a β-AlInxGa1−xO3 (x = 0.5)/β-(AlxGa1−x)2O3 (x = 0.25) heterostructure, pseudomorphic on β-Al1.25Ga0.75O3(001) was studied in an ML model of a dielectric-dependent hybrid+SOC (remark: this method failed a lab check), where its valence band lineup (first layer measured from the second layer) equals 0.14 eV.
Within an ML model of a dielectric-dependent hybrid+SOC, a SrSnxTi1−xO3 (x = 0.25)/KxAg1−xNbO3 (x = 0.5) heterostructure, pseudomorphic on SrTiO3(001) (remark: this method failed a lab check) is found to have a valence band lineup (first layer measured from the second layer) of -0.57 eV.
Within an ML model of a dielectric-dependent hybrid+SOC, PbZrO3/PbZr0.5Ti0.5O3 on GdScO3(001) (remark: this method failed a lab check) is found to have a valence band lineup (first layer measured from the second layer) of -0.01 eV.
a LaAlxSc1−xO3 (x = 0.25)/SrZrO3 heterostructure, pseudomorphic on PbSnO3(001) was studied in an ML model of a dielectric-dependent hybrid+SOC (remark: this method failed a lab check), where its valence band lineup (first layer measured from the second layer) equals 0.52 eV.
a KNbO3/SrxPb1−xZrO3 (x = 0.5) heterostructure, pseudomorphic on CaSnO3(001) was studied in an ML model of a dielectric-dependent hybrid+SOC (remark: this method failed a lab check), where its valence band lineup (first layer measured from the second layer) equals -1.01 eV.
Within an ML model of a dielectric-dependent hybrid+SOC, a β-(AlxGa1−x)2O3 (x = 0.25)/β-Al0.5In0.25Ga1.25O3 heterostructure, pseudomorphic on β-Al0.75Ga1.25O3(−201) (remark: this method failed a lab check) is found to have a valence band lineup (first layer measured from the second layer) of -0.24 eV.
a β-(AlxGa1−x)2O3 (x = 0.125)/β-Al0.75In0.5Ga0.75O3 heterostructure, pseudomorphic on β-Al1.5In0.5O3(001) was studied in an ML model of a dielectric-dependent hybrid+SOC (remark: this method failed a lab check), where its valence band lineup (first layer measured from the second layer) equals -0.10 eV.
Within an ML model of a dielectric-dependent hybrid+SOC, an AgTaxNb1−xO3 (x = 0.75)/YScxLu1−xO3 (x = 0.5) heterostructure, pseudomorphic on SrZrO3(001) (remark: this method failed a lab check) is found to have a valence band lineup (first layer measured from the second layer) of 0.45 eV.
Within an ML model of a dielectric-dependent hybrid+SOC, β-Al1.5In0.25Ga0.25O3/β-Al0.5In0.5GaO3 on β-Ga2O3(−201) (remark: this method failed a lab check) is found to have a valence band lineup (first layer measured from the second layer) of -0.61 eV.
a KTaxNb1−xO3 (x = 0.5)/PbSnxTi1−xO3 (x = 0.5) heterostructure, pseudomorphic on LaScO3(001) was studied in an ML model of a dielectric-dependent hybrid+SOC (remark: this method failed a lab check), where its valence band lineup (first layer measured from the second layer) equals -0.65 eV.
Within an ML model of a dielectric-dependent hybrid+SOC, an YxBi1−xScO3 (x = 0.5)/KTaO3 heterostructure, pseudomorphic on PbZr0.75Sn0.25O3(001) (remark: this method failed a lab check) is found to have a valence band lineup (first layer measured from the second layer) of 0.55 eV.
a LaxBi1−xScO3 (x = 0.5)/BaxSr1−xTiO3 (x = 0.5) heterostructure, pseudomorphic on CaZrO3(001) was studied in an ML model of a dielectric-dependent hybrid+SOC (remark: this method failed a lab check), where its valence band lineup (first layer measured from the second layer) equals 0.58 eV.
Within an ML model of a dielectric-dependent hybrid+SOC, a PbHfO3/KNbO3 heterostructure, pseudomorphic on BaSn0.5Ge0.5O3(001) (remark: this method failed a lab check) is found to have a valence band lineup (first layer measured from the second layer) of 0.72 eV.
a SrHfO3/Ba0.5Sr0.5Sn0.25Ti0.75O3 heterostructure, pseudomorphic on YInO3(001) was studied in an ML model of a dielectric-dependent hybrid+SOC (remark: this method failed a lab check), where its valence band lineup (first layer measured from the second layer) equals -0.61 eV.
Within an ML model of a dielectric-dependent hybrid+SOC, a β-Al1.5In0.25Ga0.25O3/β-Al0.5In0.25Ga1.25O3 heterostructure, pseudomorphic on β-Al1.25Ga0.75O3(001) (remark: this method failed a lab check) is found to have a valence band lineup (first layer measured from the second layer) of -0.36 eV.
K0.5Na0.5SbO3/Sr0.5Pb0.5TiO3 on BiInO3(001) was studied in an ML model of a dielectric-dependent hybrid+SOC (remark: this method failed a lab check), where its valence band lineup (first layer measured from the second layer) equals -1.18 eV.
a β-Ga2O3/β-AlxIn1−xGaO3 (x = 0.5) heterostructure, pseudomorphic on β-Ga2O3(−201) was studied in an ML model of a dielectric-dependent hybrid+SOC (remark: this method failed a lab check), where its valence band lineup (first layer measured from the second layer) equals -0.41 eV.
a NaxAg1−xTaO3 (x = 0.5)/BaTiO3 heterostructure, pseudomorphic on LaGaO3(001) was studied in an ML model of a dielectric-dependent hybrid+SOC (remark: this method failed a lab check), where its valence band lineup (first layer measured from the second layer) equals 0.17 eV.
Within an ML model of a dielectric-dependent hybrid+SOC, a β-Al0.25In0.25Ga1.5O3/β-(AlxIn1−x)2O3 (x = 0.75) heterostructure, pseudomorphic on β-Al1.25In0.25Ga0.5O3(001) (remark: this method failed a lab check) is found to have a valence band lineup (first layer measured from the second layer) of 0.26 eV.
Within an ML model of a dielectric-dependent hybrid+SOC, a β-Ga2O3/β-AlGaO3 heterostructure, pseudomorphic on β-Al1.25In0.5Ga0.25O3(−201) (remark: this method failed a lab check) is found to have a valence band lineup (first layer measured from the second layer) of 0.16 eV.
Within an ML model of a dielectric-dependent hybrid+SOC, a BaxCa1−xHfO3 (x = 0.5)/SrSnO3 heterostructure, pseudomorphic on NaNbO3(001) (remark: this method failed a lab check) is found to have a valence band lineup (first layer measured from the second layer) of 0.40 eV.
LaInO3/BaZr0.75Hf0.25O3 on SrTiO3(001) was studied in an ML model of a dielectric-dependent hybrid+SOC (remark: this method failed a lab check), where its valence band lineup (first layer measured from the second layer) equals 0.62 eV.
Within an ML model of a dielectric-dependent hybrid+SOC, β-In0.5Ga1.5O3/β-Al1.5In0.5O3 on β-Al0.25Ga1.75O3(−201) (remark: this method failed a lab check) is found to have a valence band lineup (first layer measured from the second layer) of 0.39 eV.
Within an ML model of a dielectric-dependent hybrid+SOC, a CaSnxTi1−xO3 (x = 0.5)/NaSbO3 heterostructure, pseudomorphic on LSAT(001) (remark: this method failed a lab check) is found to have a valence band lineup (first layer measured from the second layer) of 0.54 eV.
Within an ML model of a dielectric-dependent hybrid+SOC, a BaTiO3/SrHfO3 heterostructure, pseudomorphic on PbTiO3(001) (remark: this method failed a lab check) is found to have a valence band lineup (first layer measured from the second layer) of 0.80 eV.
Within an ML model of a dielectric-dependent hybrid+SOC, a La0.5Y0.5Al0.25Ga0.75O3/KTaO3 heterostructure, pseudomorphic on LaScO3(001) (remark: this method failed a lab check) is found to have a valence band lineup (first layer measured from the second layer) of -0.06 eV.
Within an ML model of a dielectric-dependent hybrid+SOC, a KNbO3/PbTiO3 heterostructure, pseudomorphic on LaScO3(001) (remark: this method failed a lab check) is found to have a valence band lineup (first layer measured from the second layer) of -0.81 eV.
a SrxCa1−xSnO3 (x = 0.5)/AgNbO3 heterostructure, pseudomorphic on KTa0.25Nb0.75O3(001) was studied in an ML model of a dielectric-dependent hybrid+SOC (remark: this method failed a lab check), where its valence band lineup (first layer measured from the second layer) equals -1.48 eV.
a β-Al1.25In0.25Ga0.5O3/β-(AlxGa1−x)2O3 (x = 0.625) heterostructure, pseudomorphic on β-Ga2O3(010) was studied in an ML model of a dielectric-dependent hybrid+SOC (remark: this method failed a lab check), where its valence band lineup (first layer measured from the second layer) equals -0.08 eV.
a CaHfO3/SrZrxHf1−xO3 (x = 0.5) heterostructure, pseudomorphic on PbHfO3(001) was studied in an ML model of a dielectric-dependent hybrid+SOC (remark: this method failed a lab check), where its valence band lineup (first layer measured from the second layer) equals 0.11 eV.
Within an ML model of a dielectric-dependent hybrid+SOC, a CaxPb1−xHfO3 (x = 0.5)/KNbO3 heterostructure, pseudomorphic on NaTa0.25Nb0.75O3(001) (remark: this method failed a lab check) is found to have a valence band lineup (first layer measured from the second layer) of 1.22 eV.
a β-AlGaO3/β-Al0.75In0.5Ga0.75O3 heterostructure, pseudomorphic on β-Ga2O3(010) was studied in an ML model of a dielectric-dependent hybrid+SOC (remark: this method failed a lab check), where its valence band lineup (first layer measured from the second layer) equals -0.05 eV.